Estimated by a model fitted to DFT

YAG [Ia-3d, cubic], diffusion of interstitial Ge, garnet, q = 0
functional: ML-r²SCAN
migration barrier: 0.6 eV

silicon nitride [P6_3/m, hexagonal], diffusion of interstitial Pt, β-phase, q = +2
functional: ML-predicted r²SCAN
migration barrier: 0.7 eV

HfSiO4 [I41/amd], Fe on Si's site next to interstitial C
functional: surrogate HSE06
remark: shallow levels aren't counted
transition level ε(2−/3−) measured from the VBM: 5.62 eV

rhombohedral perovskite lanthanum aluminate, Va(La)-Re(Al)
functional: ML-predicted HSE06
remark: shallow levels aren't counted
transition level ε(2+/+) measured down from the CBM: 5.18 eV

alpha-quartz GeO2 [P3121], C on Ge's site next to Cd on Ge's site
functional: surrogate HSE06
pair binding energy (energy cost of separating the pair) for neutral defects: 1.2 eV

zinc-blende boron arsenide, Y(B)-C(B)
functional: ML-estimated HSE06
pair binding energy (energy cost of separating the pair) for C(B)^{+} + Y(B)^{0} ⇌ (C(B)–Y(B))^{+}: 0.43 eV

nickel monosilicide [Pnma, orthorhombic], vacancy-mediated Fe diffusion on the Si sublattice, orthorhombic
functional: ML-estimated r²SCAN
migration barrier: 1.76 eV

monoclinic hafnium oxide, W(Hf)-Be(Hf)
functional: ML-HSE06
remark: shallow levels aren't counted
transition level ε(0/−) measured down from the CBM: 2.28 eV

IGZO [P2/m, monoclinic], Cr(i)-Sn(Zn), an ordered alloy
functional: ML-predicted HSE06
remark: shallow levels aren't counted
transition level ε(4+/3+) measured from the VBM: 1.3 eV

silicon-I, N(i)-Ag(Si)
functional: ML-predicted HSE06
pair binding energy (energy cost of separating the pair) for Ag(Si)^{0} + N(i)^{+} ⇌ (Ag(Si)–N(i))^{+}: 1.16 eV

4H-silicon carbide [P6_3mc, hexagonal], In(C)-As(Si)
functional: ML-predicted HSE06
pair binding energy (energy cost of separating the pair) for neutral defects: 2.61 eV

wurtzite AlN [P63mc], Nb on Al's site next to Y on Al's site
functional: ML-estimated HSE06
pair binding energy (energy cost of separating the pair) for Nb(Al)^{+} + Y(Al)^{0} ⇌ (Nb(Al)–Y(Al))^{+}: 0.23 eV

zinc-blende ZnS, S(i)-Be(Zn)
functional: surrogate HSE06
pair binding energy (energy cost of separating the pair) for Be(Zn)^{0} + S(i)^{0} ⇌ (Be(Zn)–S(i))^{0}: 0.71 eV

2H-MoS2 [P63/mmc], Al on Mo's site next to W on Mo's site
functional: estimated HSE06
remark: shallow levels aren't counted
transition level ε(2−/3−) measured from the VBM: 1.07 eV

rutile tin dioxide [P4_2/mnm, tetragonal], Si(Sn)-B(Sn)
functional: ML-HSE06
pair binding energy (energy cost of separating the pair) for B(Sn)^{+} + Si(Sn)^{+} ⇌ (B(Sn)–Si(Sn))^{2+}: 0.88 eV

ceria (CeO2) [Fm-3m], K on Ce's site next to Si on O's site
functional: ML-HSE06
remark: shallow levels aren't counted
transition level ε(3−/4−) measured from the VBM: 3.31 eV

A-type lanthanum oxide, P(O)-Ba(La)
functional: surrogate HSE06
remark: shallow levels aren't counted
transition level ε(4+/2+) measured from the VBM: 2.34 eV

germanium-I, Mg(Ge)-Ga(Ge)
functional: estimated HSE06
remark: shallow levels aren't counted
transition level ε(−/2−) measured from the VBM: 0.27 eV

zincite (zinc oxide), Zn(i)-N(i)
functional: ML-predicted HSE06
pair binding energy (energy cost of separating the pair) for Fermi level at the conduction band minimum: 2.08 eV

HfZrO4 [Pc], Cu migration by the interstitial mechanism, ordered ferroelectric, charge 0
functional: ML-estimated r²SCAN
migration barrier: 1.18 eV

β-gallium oxide, Li(i)-H(i)
functional: ML-predicted HSE06
pair binding energy (energy cost of separating the pair) for neutral defects: 0.03 eV

anatase (titanium dioxide), W(Ti)-Ti(O)
functional: estimated HSE06
pair binding energy (energy cost of separating the pair) for Ti(O)^{4+} + W(Ti)^{2+} ⇌ (Ti(O)–W(Ti))^{6+}: -0.44 eV

wurtzite gallium nitride, Zn(Ga)-Te(N)
functional: ML-HSE06
pair binding energy (energy cost of separating the pair) for Te(N)^{+} + Zn(Ga)^{-} ⇌ (Te(N)–Zn(Ga))^{0}: 0.96 eV

zinc-blende gallium phosphide [F-43m, cubic], Cu(i)-K(Ga)
functional: ML-HSE06
pair binding energy (energy cost of separating the pair) for K(Ga)^{2-} + Cu(i)^{+} ⇌ (K(Ga)–Cu(i))^{-}: 1.09 eV